Surrogate-model predictions

Q: What does ML-predicted r²SCAN+rVV10 give for ferroelectric orthorhombic HfO2(100) on Bi2MgO6(100)?
A: The W_sep is 1.91 J m-2.

Task: estimate the ML-predicted r²SCAN+rVV10 result for Ni2Si(101) on Zr5Al3C(10-10).
Answer: W_sep 3.77 J m-2

Q: What does ML-predicted r²SCAN+rVV10 give for Al(001) on C(110) (diamond structure) (remark: this method failed its lab check)?
A: The W_sep is 4.17 J m-2.

Q: What does ML-predicted r²SCAN+rVV10 give for Pm-3m Ti3AlC(100) on Pmn21 Ag3PS4(100) (remark: this method failed a lab check: work of separation)?
A: The W_sep is 2.28 J m-2.

Q: What does ML-predicted r²SCAN+rVV10 give for DyH2(110) on Sr2SnS4(100) (remark: this method failed a lab check: work of separation)?
A: The W_sep is 1 J m-2.

Task: estimate the ML-predicted r²SCAN+rVV10 result for BaAg2(011) on WC(10-11).
Answer: W_sep 1.79 J m-2

Q: What does ML-predicted r²SCAN+rVV10 give for Nb6C5(021) on Ac2O3(0001) (remark: this method failed a lab check: work of separation)?
A: The W_sep is 1.72 J m-2.

Q: What does ML-predicted r²SCAN+rVV10 give for LuMg(100) on LiTa3O8(010) (remark: this method failed a lab check: work of separation)?
A: The W_sep is 2.5 J m-2.

Q: What does ML-predicted r²SCAN+rVV10 give for Pm-3m HfRu(110) on Im-3m Cr(110)?
A: The W_sep is 4.02 J m-2.

Task: estimate the ML-predicted r²SCAN+rVV10 result for LaGa2(0001) on K2SiF6(111) (remark: this method failed a lab check: work of separation).
Answer: W_sep 0.31 J m-2

Task: estimate the ML-predicted r²SCAN+rVV10 result for Ti3InN(111) on YGe3(001).
Answer: W_sep 2.74 J m-2

Q: What does ML-predicted r²SCAN+rVV10 give for Pnma Cr3C(010) on P63/mmc WB2(0001)?
A: The W_sep is 6.74 J m-2.

Task: estimate the ML-predicted r²SCAN+rVV10 result for P6/mmm LaGa2(10-12) on P6/mmm AlB2(10-12).
Answer: W_sep 2.24 J m-2

Q: What does ML-predicted r²SCAN+rVV10 give for CoSn2(110) on MoC(10-10)?
A: The W_sep is 2.99 J m-2.

Task: estimate the ML-predicted r²SCAN+rVV10 result for Zr9S2(001) on MgPd(100).
Answer: W_sep 3.94 J m-2

Q: What does ML-predicted r²SCAN+rVV10 give for Y(0001) in contact with YF3(001) (remark: this method failed a lab check: a work of adhesion's change between two substrates)?
A: The W_sep is 1.27 J m-2.

Task: estimate the ML-predicted r²SCAN+rVV10 result for CuAl(11-2) on Pb(110).
Answer: W_sep 1.5 J m-2

Q: What does ML-predicted r²SCAN+rVV10 give for P6/mmm YCu5(0001) on F-43m ZnTe(100) (remark: this method failed a lab check: work of separation)?
A: The W_sep is 1.53 J m-2.

Q: What does ML-predicted r²SCAN+rVV10 give for Fm-3m Al(100) on R-3m RbLuO2(0001) (remark: this method failed a lab check: work of separation)?
A: The W_sep is 0.41 J m-2.

Q: What does ML-predicted r²SCAN+rVV10 give for Nb3Sn(110) on MgCN2(11-20) (remark: this method failed a lab check: work of separation)?
A: The W_sep is 1.39 J m-2.

Q: What does ML-predicted r²SCAN+rVV10 give for Ti3O(0001) on Na(110)?
A: The W_sep is 1.36 J m-2.

Q: What does ML-predicted r²SCAN+rVV10 give for Ti(10-11) on Ba3Nb2O8(0001) (remark: this method failed a lab check: work of separation)?
A: The W_sep is 1.28 J m-2.

Task: estimate the ML-predicted r²SCAN+rVV10 result for Y2C(0001) on Nb3Ge(111).
Answer: W_sep 2.53 J m-2

Task: estimate the ML-predicted r²SCAN+rVV10 result for Be(0001) on body-centered cubic W(110).
Answer: W_sep 4.56 J m-2

Task: estimate the ML-predicted r²SCAN+rVV10 result for Ba3SnO(100) on LaRh(010).
Answer: W_sep 1.14 J m-2

Task: estimate the ML-predicted r²SCAN+rVV10 result for Pd(111) on HfSe2(0001) (remark: this method failed a lab check: work of separation).
Answer: W_sep 1.17 J m-2

Q: What does ML-predicted r²SCAN+rVV10 give for I41md NbAs(001) on Fm-3m ZrB12(100)?
A: The W_sep is 4.72 J m-2.

Task: estimate the ML-predicted r²SCAN+rVV10 result for TaTe2(20-1) on CeO2(111) (remark: this method failed a lab check: work of separation).
Answer: W_sep 0.45 J m-2

Q: What does ML-predicted r²SCAN+rVV10 give for Ni3Si(110) on Hf2Ge(211)?
A: The W_sep is 4.36 J m-2.

Task: estimate the ML-predicted r²SCAN+rVV10 result for ZnRh2O4(100) on InP(100).
Answer: W_sep 3.03 J m-2

Task: estimate the ML-predicted r²SCAN+rVV10 result for Pd2B(010) on Ta(100).
Answer: W_sep 4.42 J m-2

Q: What does ML-predicted r²SCAN+rVV10 give for Cmcm SrSn(111) on R-3m RbSmO2(10-14) (remark: this method failed a lab check: work of separation)?
A: The W_sep is 0.52 J m-2.